Surrogate-model predictions

P6/mmm ThIr5(0001) on Pnnm PtGe2(101) was studied in ML-predicted r2SCAN+rVV10, where its work of separation equals 3.7 J m-2.

hexagonal AlB2(10-12)/body-centered cubic Na(110) was studied in ML-predicted r2SCAN+rVV10, where its work of separation equals 1.4 J m-2.

cubic NdSe(100)/bct In(110) was studied in ML-predicted r2SCAN+rVV10, where its work of separation equals 1 J m-2.

Within ML-predicted r2SCAN+rVV10, tetragonal NbPd3(001)/hexagonal Ta2GaC(0001) is found to have a work of separation of 5.5 J m-2.

P63/mmc Ru(10-11) on C2/c BiVO4(010) was studied in ML-predicted r2SCAN+rVV10 (remark: this method failed a lab check: work of separation), where its work of separation equals 1.6 J m-2.

Within ML-predicted r2SCAN+rVV10, Fm-3m Rh(111) on Pm-3m PaIr3(100) is found to have a work of separation of 4.9 J m-2.

L12 ThRh3(100)/cubic LaH2(111) was studied in ML-predicted r2SCAN+rVV10, where its work of separation equals 3.5 J m-2.

Within ML-predicted r2SCAN+rVV10, hexagonal MoP(0001)/monoclinic Zn2V2O7(021) (remark: this method failed a lab check: work of separation) is found to have a work of separation of 2.5 J m-2.